Rough figures, taken from calculations and perturbed at random.

In the case of Lu_Hf-W_Hf in baddeleyite-type HfO₂, the energy of the lowest-lying structure found with net charge +1 and pair distance 4.54 Å, referenced to the closest pair from approximate r2SCAN is about 0.21 eV.
For P on Si's site next to a vacancy of Zr in ZrSiO4 (I41/amd) (remark: P_Si–v_Zr can rearrange into a lower defect), we find the approximate r2SCAN energy of the lowest-lying structure found with net charge -3 and pair distance 4.68 Å, referenced to the closest pair to be about 0.8 eV.
The approximate r2SCAN result for the energy of the lowest-lying structure found with net charge +2 and pair distance 3.92 Å, referenced to the closest pair of Zr_Hf-V_O in baddeleyite-type HfO₂ is about 0.02 eV.
The approximate r2SCAN data give the energy of the lowest-lying structure found with net charge -1 and pair distance 3.92 Å, referenced to the closest pair for Ba_Hf-F_O in monoclinic HfO₂ as 0.50 eV.
Checked the approximate r2SCAN energy of the lowest-lying structure found with net charge -1 and pair distance 4.51 Å, referenced to the closest pair for Al on Ga's site next to Zn on Ga's site in InGaZnO4 (P2/m, an ordered alloy) and got -0.21 eV.
Result for F on O's site next to Ga on In's site in bixbyite In2O3 (Ia-3), approximate r2SCAN level, energy of the lowest-lying structure found with net charge +1 and pair distance 4.3 Å, referenced to the closest pair: about 0.18 eV.
Method: approximate r2SCAN; property: energy of the lowest-lying structure found with net charge 0 and pair distance 3.96 Å, referenced to the closest pair; structure: F_O-N_O in corundum (Al₂O₃); value: about 0.4 eV.
In approximate r2SCAN, the energy of the lowest-lying structure found with net charge -4 and pair distance 4.14 Å, referenced to the closest pair associated with N_O-V_Al in rhombohedral perovskite LaAlO₃ is -0.7 eV.
For the energy of the lowest-lying structure found with net charge +2 and pair distance 4.29 Å, referenced to the closest pair of F_O-Si_Ga in monoclinic Ga₂O₃, approximate r2SCAN yields about -0.41 eV.
The table lists the approximate r2SCAN energy of the lowest-lying structure found with net charge +1 and pair distance 4.71 Å, referenced to the closest pair for Al on Ge's site next to S on Ge's site in diamond-cubic Ge (Fd-3m) as about 0.9 eV.
